Estimated by a model fitted to DFT

monoclinic HfO₂ (P2₁/c), Fe incorporated on the Hf sublattice neighboring Ca incorporated on the Hf sublattice; ML-DFT-HSE06; binding energy (positive = bound) for (Ca_Hf–Fe_Hf)′′′′ formed from Ca_Hf′′ + Fe_Hf′′: -0.74 eV